Task: estimate the ML-r2SCAN+rVV10 result for a (100)-oriented monoclinic Hg3Tl2S4 surface (C2/c).
Answer: mean in-plane tensile surface stress 0.23 N/m

Task: estimate the ML-r2SCAN with HSE06 band edges result for the Cu interstitial (Cu_i) in orthorhombic tellurium dioxide (P212121) (at the chemical potential limit most favorable to the defect) (remark: further charges may be stable).
Answer: formation energy (charge +2, Fermi level at VBM) -2.30 eV

Task: estimate the ML-r²SCAN result for MgMn4Zr6 (I-42m).
Answer: electronic density of states at the Fermi level N(EF) 0.76 per eV per atom

Task: estimate the ML-r²SCAN result for SrNa2F8 (I422).
Answer: integrated intensity of the strongest infrared absorption band 729 km/mol

Task: estimate the ML-r²SCAN result for monoclinic Sn5Co9InSc3Ge6 (C2).
Answer: imaginary part of the interband dielectric function at 2 eV 19.6

Q: What does ML-r²SCAN give for hexagonal Mn2La3Ge7 (P-6m2)?
A: The maximum Drude plasma frequency is 3.14 eV.

Q: What does ML-r2SCAN + SOC give for CsThTl5Cu2Te6 (P-1)?
A: The conduction-band spin splitting is 0.0 meV.

Task: estimate the ML-r2SCAN + SOC result for orthorhombic BaSbBr3 (P212121).
Answer: Eg (r2SCAN+SOC) 2.06 eV

Q: What does ML-DD-RSH-CAM give for the H interstitial (H_i) in tetragonal SrB2C2 (I4/mcm) (remark: further charges may be stable)?
A: The (1+/0) CTL below the CBM is 0.02 eV.

Q: What does ML-r²SCAN give for tetragonal Mo5Ta4Zr (P4/mmm)?
A: The B/G is 3.66.

Q: What does ML-r2SCAN+U give for monoclinic V3Co2O8 (C2/m)?
A: The upper limit of the phonon spectrum is 776 cm⁻¹.

Q: What does ML-r²SCAN give for tetragonal Rh6Ni4Mn3Ta3 (P4/mmm)?
A: The logarithmic volume derivative of the magnetic moment is 0.62.